Task: estimate the ML-r²SCAN result for MoPt6Mn (P4/mmm).
Answer: Debye temperature (ΘD) 314 K

Q: What does ML-r2SCAN+rVV10 give for In2ScNpSe4 (P1)?
A: The gap to the next-higher conduction band in the same spin channel is 0.1 eV.